Output of a DFT surrogate.

ML-RPBE run on Mo2 Pd2 Si1 Zn14 (Imm2, #44), (010)-oriented surface finished: adsorption energy of O by RPBE = 0.0 eV
an ML model of the study of adsorption in HSE06 (starting from r²SCAN+rVV10's structures) run on Ca2 Mg1 Pt2 (C2/c, #15), (11-1)-oriented surface finished: adsorption energy of O by HSE06 = -1.3 eV
an ML model of the study of adsorption in HSE06 (starting from r²SCAN's structures) run on Pt9 Sb2 Zn1 (P4/mmm, #123), (221)-oriented surface finished: adsorption energy of S by HSE06 = -1.6 eV
an ML model of the study of adsorption in HSE06 (starting from r²SCAN+rVV10's structures) run on HfCuAl2 (P4/nmm), (112) surface finished: adsorption energy of CO by HSE06 = -1.9 eV
ML-RPBE run on Hf7 Ta14 W2 Zr1 (P-1, #2), (011)-oriented surface finished: adsorption energy of C by RPBE = 0.3 eV
ML-RPBE run on Mn1 Ni1 (Fd-3m, #227), (110)-oriented surface finished: adsorption energy of H by RPBE = -0.5 eV
an ML model of the study of adsorption in HSE06 (starting from r²SCAN's structures) run on In3 Mg2 S8 Y1 (R-3m, #166), (0001)-oriented surface finished: adsorption energy of H by HSE06 = 0.4 eV
an ML model of the study of adsorption in HSE06+D4 (starting from r²SCAN's structures) run on InAl2Te3 (C2/m), (20-1) surface finished: adsorption energy of CO by HSE06+D4 = -0.1 eV
ML-BEEF-vdW, on RPBE's structures run on B4 Nb1 Ta2 Ti1 (I4/mmm, #139), (105)-oriented surface finished: adsorption energy of HCOO by BEEF-vdW = -2.8 eV
an ML model of the study of adsorption in HSE06+D4 (starting from r²SCAN's structures) run on Al1 N3 U4 (P6_3/mmc, #194), (10-10)-oriented surface finished: adsorption energy of CO by HSE06+D4 = -2.0 eV
ML-RPBE run on Cd2 N1 Sr4 (I4_1/amd, #141), (001)-oriented surface finished: adsorption energy of H by RPBE = -0.5 eV
ML-RPBE run on Co4 O9 Ta2 (P-3c1, #165), (0001)-oriented surface finished: adsorption energy of Cl by RPBE = -0.3 eV
ML-RPBE run on Si11 Y8 (P-6m2, #187), (0001)-oriented surface finished: adsorption energy of O by RPBE = -1.9 eV
an ML model of the study of adsorption in HSE06 (starting from r²SCAN+rVV10's structures) run on SmRh2Sb2 (P4/nmm), (112) surface finished: adsorption energy of O by HSE06 = 0.2 eV
ML-r²SCAN run on Ga1 Si2 V1 (Immm, #71), (103)-oriented surface finished: adsorption energy of H by r2SCAN = -0.3 eV
ML-RPBE run on Ni8 Pt1 (I4/mmm, #139), (102)-oriented surface finished: adsorption energy of OOH by RPBE = 3.3 eV
an ML model of the study of adsorption in HSE06+D4 (starting from r²SCAN's structures) run on Ag1 Ba4 Pt3 (Pmm2, #25), (110)-oriented surface finished: adsorption energy of Cl by HSE06+D4 = -2.6 eV
ML-RPBE run on Cu3 Rh2 Ti3 (Pn-3m, #224), (111)-oriented surface finished: adsorption energy of H by RPBE = -0.6 eV
an ML model of the study of adsorption in HSE06 (starting from r²SCAN's structures) run on Sc8Ga24N3O21 (P-3m1), (01-13) surface finished: adsorption energy of O by HSE06 = -0.1 eV
ML-r²SCAN run on Au1 Cu6 In1 (P-6m2, #187), (11-20)-oriented surface finished: adsorption energy of CO by r2SCAN = -0.9 eV
ML-r²SCAN run on NaCoAl4 (Pmma), (210) surface finished: adsorption energy of F by r2SCAN = -2.2 eV
ML-RPBE run on Ca1 O4 Se1 (C2/c, #15), (100)-oriented surface finished: adsorption energy of H by RPBE = 0.3 eV
ML-RPBE run on SrPbZnWO6 (I-4), (100) surface finished: adsorption energy of H by RPBE = 0.3 eV
ML-RPBE run on Fe1 Lu1 N4 Th1 (C2/m, #12), (001)-oriented surface finished: adsorption energy of C by RPBE = 3.0 eV
an ML model of the study of adsorption in HSE06 (starting from r²SCAN's structures) run on Al1 B3 (Fm-3m, #225), (110)-oriented surface finished: adsorption energy of COOH by HSE06 = -1.6 eV
ML-r²SCAN run on Po1 Ra1 (Pm-3m, #221), (111)-oriented surface finished: adsorption energy of C by r2SCAN = 4.8 eV
ML-BEEF-vdW, on RPBE's structures run on Ga2 Mo1 Ni4 W1 (Fm-3m, #225), (110)-oriented surface finished: adsorption energy of H by BEEF-vdW = -0.6 eV
an ML model of the study of adsorption in HSE06+D4 (starting from r²SCAN's structures) run on Ca1 In1 Ir2 (Fm-3m, #225), (110)-oriented surface finished: adsorption energy of H by HSE06+D4 = -1.4 eV
an ML model of the study of adsorption in HSE06 (starting from r²SCAN's structures) run on Ge1 Si2 Sr5 (I4/mcm, #140), (102)-oriented surface finished: adsorption energy of C by HSE06 = 3.0 eV
ML-RPBE run on ScHf2N3 (Immm), (010) surface finished: adsorption energy of CO by RPBE = -0.7 eV
an ML model of the study of adsorption in HSE06+D4 (starting from r²SCAN's structures) run on Mn3 O4 Sr16 Ti6 (Pm, #6), (101)-oriented surface finished: adsorption energy of OH by HSE06+D4 = -2.6 eV
an ML model of the study of adsorption in HSE06 (starting from r²SCAN's structures) run on Cu1 Mn1 Ti2 (P4/mmm, #123), (001)-oriented surface finished: adsorption energy of H by HSE06 = -0.9 eV